formula, symmetry, method, predicted minimum direct energy gap [eV]
Cs3(B12H12)I, #166, ML-HSE, 5.68
Cs2PuBr6, #225, ML-r²SCAN+rVV10, 1.06
Ba3RaCu4Si8O24, P2/c, ML-r²SCAN, 1.77
LaInSe3, #63, ML-r²SCAN+rVV10, 0.71
As9H15WN8, #2, ML-r²SCAN+rVV10, 1.26
TaNbO2Br4, #19, ML-r²SCAN+D4, 1.23
Fr2SiP2, Ibam, ML-r²SCAN+rVV10, 1.67
Cl8H6Cu2I2N2, P21/c, ML-HSE, 1.99
ScCoGe2Se3S3, Cm, ML-HSE, 1.77
Sn2MoO7, #1, ML-HSE, 3.03
LiBrF4, #61, ML-HSE, 5.11
Ca2LaSeO5N, #15, ML-HSE, 4.40
MgVSiO5, #25, ML-r²SCAN+U+rVV10, 1.49
Na3AgCr2O8, #5, ML-r²SCAN, 1.72
PbNbF6, #2, ML-HSE06+D3, 2.55
Cs6P6Ir2RuO18, P63/m, ML-HSE, 3.20